Estimates, from a fitted model

For each compound: ML-estimated rigidity modulus [gigapascals]; ML-estimated Debye temperature [K]; ML-estimated bulk modulus [GPa]
GdW2 64 250 156
YSi2H6I5 6.1 140 11.0
Sc4Co13C4 80 470 185
RbBr0.5Cl0.5 7.1 150 15.6
Ho0.15Lu0.85AgO2 38 270 124
ZnInGaS4 25 290 47.3
Sr3P1.85As0.15O8 46 460 88
Te5TiB2 17 190 24.6
BaGa 15 180 27.8
Cu2SiO4 54 480 96
Rb2Ni2(SO4)3 29 390 45.5
Cu2Ga0.17Ge0.83Se3 23 240 51
CaPdWO6 52 380 108
Mn3Bi2 20 170 39.8
Cd2PbS4 19 200 44.7
SrTi4(AsO4)6 46 460 63